## Fm-3m PbSe(100)/F-43m ZnS(100)
ML-r²SCAN+rVV10 results
remark: this method failed a lab check
W_sep: 0.6 J/m²

## Pm-3m RuAl(100) on Pm-3m Rb3AuO(110)
ML-r²SCAN+rVV10 results
remark: this method failed a lab check
W_sep: 1.3 J/m²

## P6₃mc GaN(11-20)/I4/mmm BaO₂(001)
ML-r²SCAN+rVV10 results
remark: this method failed a lab check
W_sep: 0.9 J/m²

## Pmc2₁ InGaN₂(100) [wurtzite (11-20)]/I-42d MgGeAs₂(001)
ML-r²SCAN+rVV10 results
remark: this method failed a lab check
W_sep: 1.9 J/m²

## Ama2 Sr₂GeSe₄(100)/P6₃/mmc Zr(10-11), lattice match 3
ML-r²SCAN+rVV10 results
remark: this method failed a lab check
W_sep: 2.6 J/m²

## P2/c ScTaO₄(010)/F-43m AlAs(100)
ML-r²SCAN+rVV10 results
remark: this method failed a lab check
W_sep: 1.2 J/m²

## Fm-3m Au(111)/Pnma Ca₂Si(100)
ML-r²SCAN+rVV10 results
remark: this method failed a lab check
W_sep: 1.9 J/m²

## Cmcm ZrSi(010)/F-43m SiGe(110)
ML-r²SCAN+rVV10 results
remark: this method failed a lab check
W_sep: 2.2 J/m²

## Pnma YAlO3(001) on Pm-3m SrTiO3(110), fit 2
ML-r²SCAN+rVV10 results
remark: this method failed a lab check
W_sep: 3.3 J/m²

## Fm-3m Pt(111)/Fd-3m C(110)
ML-r²SCAN+rVV10 results
remark: this method failed a lab check
W_sep: 4.7 J/m²

## Fm-3m K₂Pt(111)/P4₂/mnm TaO₂(100)
ML-r²SCAN+rVV10 results
remark: this method failed a lab check
W_sep: 0.5 J/m²

## Pmc2₁ AlInN₂(100) [wurtzite (11-20)]/I4₁/amd TaBO₄(110)
ML-r²SCAN+rVV10 results
remark: this method failed a lab check
W_sep: 1.3 J/m²